README: all listed values are machine-learned estimates of what the stated method would give and should not be cited as calculations or measurements. Some random noise has been added.

Note on SiC (F-43m) with an extra Cr atom between lattice sites sitting right next to the Na_Si substitutional defect: pair binding energy (neutral charge states, negative if unbound) with surrogate HSE06 is 3.9 eV.
Note on the Sc_i defect held at the dopant-decorated vacancy Bi2V in silicon (remark: all defects neutral): incremental interstitial binding energy with surrogate HSE06 is about 2.53 eV.
[surrogate r2SCAN+rVV10] The relaxed interfacial work of separation for the La(111)/TaB(111) (CrB structure) interface with a sheet density of 9.8e14 N atoms per cm² (remark: this method has passed no lab check, and failed one on pairs that react) is 2.4 J/m².
The dopant segregation energy that surrogate r2SCAN assigns to an interface between Zr5Ge3 and SiGe(001) containing the B_Si substitutional defect (remark: an idealized interface) is about -0.7 eV.
With the surrogate r2SCAN functional, the interfacial segregation energy for Mg substituting for Si at the interface of Si(111) with an overlayer of La (fcc) (remark: an idealized interface) works out to -2.34 eV.
Our surrogate r2SCAN+rVV10 estimate of the impurity-modified work of separation for a film of NiAl(110) on Ta2C(01-11) (anti-CdI2 structure) with Cr at 4.3 atoms per nm² at the interface (remark: this method has passed no lab check, and failed one on pairs that react) is about 3.23 J/m2.
Note on a film of Ni(111) on Ta-ended TaN(0001) (ε-TaN structure) with 5.7 atoms/nm² of S at the interface (remark: not checked against measurements): relaxed separation work (lower of the values for leaving the impurity on the film or on the substrate) with surrogate r2SCAN is 2.4 J/m².
The short answer is that the surrogate HSE06 neutral-pair binding energy for one F atom in place of a host Ge atom with Mn on the Si sublattice as its nearest neighbour in SiGe, ordered as zinc blende (the real alloy is random) is 2.02 eV.
